compound & space group & functional & ρλ along the worst axis [×10⁻¹⁶ Ω m²] \\
\hline
SrGaB4 & Pbam & ML-r2SCAN & 59 \\
NiPtGa & P4$_{2}$/nnm & ML-r2SCAN & 14.1 \\
Zr$_{3}$InN & Cmcm & ML-r2SCAN & 41.2 \\
CsAm2F8 & C2/m & ML-r2SCAN & 261 \\